# ML estimates (not calculations)

ML-HSE06 predicts that the nickel copper palladium germanide Ni₂Cu₂Pd₃Ge (Pmmn) has an estimated Eg of 0.0 eV.

an ML model of a dielectric-dependent hybrid + SOC predicts that the PbZrO₃–Ba₀.₅Ca₀.₅SnO₃ heterointerface, coherently strained to (001)-oriented K₀.₅Ag₀.₅NbO₃ (remark: this method failed a lab check) has a valence band offset of PbZrO₃ with respect to Ba₀.₅Ca₀.₅SnO₃ of 1.6 eV.

ML-r²SCAN+U predicts that Ba₄CrLaO₁₅Ti₄(511) (Cmmm) (from the bulk band edges) has an IP of 5.1 eV.

an ML model of a dielectric-dependent hybrid + SOC gives the β-Al₀.₅In₀.₅GaO₃–β-AlGaO₃ heterointerface, coherently strained to (2̄01)-oriented β-In₀.₂₅Ga₁.₇₅O₃ (remark: this method failed a lab check) a valence band offset of β-Al₀.₅In₀.₅GaO₃ with respect to β-AlGaO₃ of 0.5 eV.